# Neural-network predictions for possibly hypothetical materials (not simulated directly)

At the ML-DFT-r2SCAN level, Ni₂IrCu₂Zn₂ (C2/c) shows an imaginary part of the interband dielectric function at 2 eV of 22.4.